However they are worded, all statements below give machine-learned estimates of the named method's results, not calculations or measurements. Some random noise has been added.

The value we adopt for the ML-predicted HSE06 defect-defect binding energy of the nearest-neighbour pair of one Cu atom in place of a host Ge atom and substitutional Pd in Ge (remark: all defects neutral) is 0.64 eV.
The table lists the ML-predicted r2SCAN film-substrate work of separation (including relaxation, with the impurity remaining on the surface where it is more stable) for Sn(100) in contact with HfGeO4(001) (scheelite structure) across an interface containing F at 0.20 monolayer coverage (remark: not checked against measurements) as 0.5 J/m².
The ML-predicted r2SCAN result for the work of separation of an interface holding P at a dose of 1.1e15 cm^-2 between Al(111) and Li2O(111) (antifluorite structure) (remark: not checked against measurements) is about 0.27 J/m².
The ML-predicted HSE06 result for the cumulative binding energy of a vacancy decorated with three Se and one Sn on adjacent substitutional sites in Ge (remark: all defects neutral) is 6.9 eV.
If ML-predicted HSE06 is used for one S atom in place of a host Se atom immediately neighbouring the Cr adatom in monolayer MoSe2, the resulting binding energy (energy released when two neutral defects form a neutral pair) is about -0.9 eV.
Result for the Bi(0001)/MnP-type NiSi(011) boundary decorated with a sheet density of 4.5e14 S atoms per cm² (remark: not checked against measurements), ML-predicted r2SCAN level, impurity-modified work of separation: about 0.23 J/m2.
For the W(110)/WSi2(110) (molybdenum disilicide structure) junction incorporating 8.5e14 atoms/cm² of F (remark: not checked against measurements), we find the ML-predicted r2SCAN interfacial work of separation to be 0.66 J/m2.
The ML-predicted HSE06 prediction for the binding energy (drop in energy from two distant neutral defects to one neutral pair) of germanium with vanadium at a site normally held by Ge sitting right next to one Ca atom in place of a host Ge atom is 2.15 eV.
Method: ML-predicted r2SCAN+rVV10; property: relaxed adhesion energy (work per area to split the interface, minimized over which surface keeps the impurity); structure: the Pb(001)/MnP-type NiSi(011) interface with C at an areal density of 7.1 nm^-2 (remark: this method has passed no lab check, and failed one on pairs that react); value: 0.8 J/m².
Our ML-predicted r2SCAN estimate of the interfacial work of separation (both surfaces relaxed, impurity retained by the one that binds it more strongly) for an interface holding 8.1 N atoms per square nanometre between Sn(100) and β-gallia-type Ga2O3(100) (remark: not checked against measurements) is 0.5 J/m2.
Within the ML-predicted HSE06 approximation, the total neutral-cluster binding energy for the dopant-decorated vacancy In2PV in silicon takes the value 5.3 eV.
Question: For the nearest-neighbour pair of the S-on-Ge substitution and Y occupying one Ge site in germanium, what is the complex binding energy (sum of the two neutral formation energies minus that of the neutral pair) in ML-predicted HSE06? Answer: 2.8 eV.
For an interstitial Co atom trapped by a vacancy with two Se on neighbouring lattice sites in Si (remark: all defects neutral), the binding energy of the added interstitial at the ML-predicted HSE06 level of theory is about 2.4 eV.
Q: What is the ML-predicted HSE06 binding energy for a single Co interstitial and one O atom in place of a host Te atom in adjacent positions in the CdTe lattice (remark: all defects neutral)? A: 0.7 eV.
